Estimates from a network trained on simulations (not first-principles results):

crystal  symmetry  case  method  result
CdBe3Te4  R3m  at 300 K  ML-DFT (r2SCAN)  median lifetime (heat carriers) 28.2 ps
Au₃Ga₇MoNdRu₂  C2/m, no. 12  -  ML-DFT (r2SCAN)  states at the Fermi level 0.338 per eV per atom
MnPdPt₄  P4/mmm, no. 123  -  ML-DFT (r2SCAN)  elastic constant (C66) 51.9 GPa
In3GaBi4  P-43m  -  ML-DFT (r2SCAN)  states at Fermi level 0.240 per eV per atom